* SrPtGa5 (P4/mmm): ML-r2SCAN width of hyperbolic range 0.000 eV
* Ca6Mn6Pd2Au3 (P21/c): ML-r2SCAN width of hyperbolic range 0.000 eV